Estimates for ideal, clean interfaces

At the ML-estimated r²SCAN+rVV10 level, BaPd(010) on a Ni₂B(110) substrate shows a work of separation of 1.73 J/m2.
According to ML-estimated r²SCAN+rVV10, I4/mmm Mn3Ga(001) on Fm-3m TaN(100) has a work of separation of 2.73 J/m2.
At the ML-estimated r²SCAN+rVV10 level, CaF₂(110) on a cubic PbTiO₃(110) substrate shows a work of separation of 1.22 J/m2.
According to ML-estimated r²SCAN+rVV10, V(110) on Mo-ended SrMoO3(001) (cubic perovskite structure) (remark: this method has passed no lab check, and failed one on pairs that react) has a work of separation of 3.87 J/m2.
At the ML-estimated r²SCAN+rVV10 level, Nb₃B₂(111) on a Bi(0001) substrate shows a work of separation of 2.02 J/m2.
According to ML-estimated r²SCAN+rVV10, Pm-3m Ba3SnO(110) on F-43m SiGe(110) (remark: this method failed a lab check: work of separation) has a work of separation of 1.49 J/m2.
At the ML-estimated r²SCAN+rVV10 level, Fm-3m PtSn2(111) on I4/mmm Pt2Si(101) shows a work of separation of 1.8 J/m2.
At the ML-estimated r²SCAN+rVV10 level, TiC(110) covered by Mg(0001) (remark: this method has passed no lab check, and failed one on pairs that react) shows a work of separation of 2.9 J/m2.
According to ML-estimated r²SCAN+rVV10, Pd₂Si(101̄1) covered by CuPd(110) (remark: this method has passed no lab check, and failed one on pairs that react) has a work of separation of 3.1 J/m2.
According to ML-estimated r²SCAN+rVV10, R-3m PtTe(0001) on P63/m Nb3Se4(10-10) has a work of separation of 1 J/m2.
According to ML-estimated r²SCAN+rVV10, Ru(0001) on a PaIr₃(100) substrate has a work of separation of 4.93 J/m2.
At the ML-estimated r²SCAN+rVV10 level, Ta₂B(101) on a Mg₃Nb₆O₁₁(101̄0) substrate (remark: this method failed a lab check: work of separation) shows a work of separation of 3.37 J/m2.
According to ML-estimated r²SCAN+rVV10, TmIn₃(100) on a TaGe₂(101̄0) substrate has a work of separation of 2.34 J/m2.
According to ML-estimated r²SCAN+rVV10, Sb₂Te(0001) on a Sr₂ZnN₂(001) substrate (remark: this method failed a lab check: work of separation) has a work of separation of 0.55 J/m2.
At the ML-estimated r²SCAN+rVV10 level, Al(001) on V-ended V2AlC(0001) (211 MAX structure) (remark: this method has passed no lab check, and failed one on pairs that react) shows a work of separation of 4.26 J/m2.
According to ML-estimated r²SCAN+rVV10, Fm-3m LaTe(100) on P-3m1 PtSe2(0001) has a work of separation of 1.24 J/m2.
According to ML-estimated r²SCAN+rVV10, HfN(100) on a C-type Pr₂O₃(110) substrate (remark: this method failed a lab check: work of separation) has a work of separation of 1.66 J/m2.
At the ML-estimated r²SCAN+rVV10 level, ScPd₃(110) on a Pd₃B(001) substrate shows a work of separation of 3.07 J/m2.
According to ML-estimated r²SCAN+rVV10, TiC(100) on a ZrN(100) substrate has a work of separation of 1.82 J/m2.
At the ML-estimated r²SCAN+rVV10 level, PdTe₂(0001) on a Li₂CeP₂(0001) substrate (remark: this method failed a lab check: work of separation) shows a work of separation of 0.66 J/m2.
According to ML-estimated r²SCAN+rVV10, Pt(100) on a ZnAl₂O₄(110) substrate (remark: this method failed a lab check: work of separation) has a work of separation of 1.57 J/m2.
At the ML-estimated r²SCAN+rVV10 level, Pm-3m YPd3(100) on Fm-3m TaN(100) shows a work of separation of 2.74 J/m2.
At the ML-estimated r²SCAN+rVV10 level, BaNb₄O₆(001) on a ZrPtGe(001) substrate shows a work of separation of 1.49 J/m2.
At the ML-estimated r²SCAN+rVV10 level, Pb(111) on a CoSn₂(100) substrate shows a work of separation of 1.2 J/m2.